Surrogate-model predictions

[ML-predicted HSE06] wurtzite BeO in P6₃mc, Hf incorporated on the Be sublattice neighboring Li at an interstitial site: pairing energy (n-type limit, E_F = E_c, energy cost of separating the pair) = 1.52 eV
[ML-predicted HSE06] monoclinic HfO₂, Ta incorporated on the Hf sublattice neighboring Ti incorporated on the Hf sublattice: pairing energy (neutral defects, energy cost of separating the pair) = 1.16 eV
[ML-predicted HSE06] theta-Al2O3 in C2/m, C on Al's site next to S on O's site: pairing energy (neutral defects, energy cost of separating the pair) = 1.59 eV
[ML-estimated HSE06] zinc-blende GaP in F-43m, W on Ga's site next to interstitial O: pairing energy (W_Ga′ + Oᵢ× → (W_Ga–Oᵢ)′, energy cost of separating the pair) = 0.33 eV
[ML-estimated HSE06] ZnGaInO₄ in P2/m, S incorporated on the O sublattice neighboring Sc incorporated on the In sublattice, ordered alloy: pairing energy (neutral defects, energy cost of separating the pair) = -0.08 eV
[ML-HSE06] GaN, Be incorporated on the Ga sublattice neighboring Cr at an interstitial site: pairing energy (p-type limit, E_F = E_v, energy cost of separating the pair) = 2.25 eV
[ML-predicted HSE06] 4H-SiC, Sn incorporated on the C sublattice neighboring Cu at an interstitial site: pairing energy (neutral defects, energy cost of separating the pair) = 0.35 eV
[estimated HSE06] CuAu-I ordered In₀.₅Ga₀.₅As in P4̄m2, K at an interstitial site neighboring O at an interstitial site, ordered alloy: pairing energy (Kᵢ• + Oᵢ× → (Kᵢ–Oᵢ)•, energy cost of separating the pair) = 0.26 eV
[ML-HSE06] quartz (SiO₂) in P3₂21, K at an interstitial site neighboring K at an interstitial site: pairing energy (neutral defects, energy cost of separating the pair) = 3.9 eV
[surrogate HSE06] beta-Ga₂O₃, Mo incorporated on the Ga sublattice neighboring an O interstitial: pairing energy (Mo_Ga× + Oᵢ× → (Mo_Ga–Oᵢ)×, energy cost of separating the pair) = 1.49 eV
[ML-estimated HSE06] HfSiO₄ in I4₁/amd, Be incorporated on the Hf sublattice neighboring Mg incorporated on the Hf sublattice: pairing energy (Be_Hf′ + Mg_Hf′′ → (Be_Hf–Mg_Hf)′′′, energy cost of separating the pair) = -0.11 eV
[ML-predicted HSE06] zincblende Si₀.₅Ge₀.₅, As incorporated on the Si sublattice neighboring vanadium incorporated on the Si sublattice, ordered alloy: pairing energy (As_Si• + vanadium_Si′ → (As_Si–vanadium_Si)×, energy cost of separating the pair) = 0.37 eV
[estimated HSE06] hexagonal GeO₂, Hf incorporated on the Ge sublattice neighboring C at an interstitial site: pairing energy (Hf_Ge× + Cᵢ• → (Hf_Ge–Cᵢ)•, energy cost of separating the pair) = 0.52 eV
[estimated HSE06] ZnO, F at an interstitial site neighboring F at an interstitial site: pairing energy (neutral defects, energy cost of separating the pair) = 1.67 eV
[ML-HSE06] monoclinic ZrO₂ in P2₁/c, Sb incorporated on the Zr sublattice neighboring Mn at an interstitial site: pairing energy (Sb_Zr′ + Mnᵢ× → (Sb_Zr–Mnᵢ)′, energy cost of separating the pair) = 0.33 eV
[ML-HSE06] wurtzite AlN in P63mc, Ga on Al's site next to interstitial Li: pairing energy (Ga_Al× + Liᵢ′ → (Ga_Al–Liᵢ)′, energy cost of separating the pair) = 0.59 eV